crystal  space group  theory  result
LaNi3Ga2  P6/mmm  ML-DFT-r2SCAN  unscreened intraband plasma energy 4.62 eV
Mg6Zr2Sc4Pd3Rh3  Cmcm  ML-DFT-r2SCAN  optical absorption per unit volume of a small spherical particle in water between 400 and 700 nm 20.4 μm²/μm³
LaAuSe2  Pmn2_1  ML-r²SCAN+rVV10  maximum phonon frequency 222 1/cm
SrSc3  Pma2  ML-DFT-r2SCAN  density of states at the Fermi energy 0.79 per eV per atom
Fe2Rh4AlSi  R-3m  ML-DFT-r2SCAN  R(650 nm) 51.6 %
Y3Sc3PtSi2  P-62m  ML-DFT-r2SCAN  interband imaginary permittivity ε″ at 0.5 eV 39.2
NbAlVW5  F-43m  ML-DFT-r2SCAN  luminous transmittance T_lum for a 10 nm thin film 14.4 %
In0.25Ga0.75As0.125P0.875/GaAsSb (25% Sb) interface on a (001) GaAs substrate  -  ML-HSE06 + spin-orbit coupling  estimated energy gap of In0.25Ga0.75As0.125P0.875 1.89 eV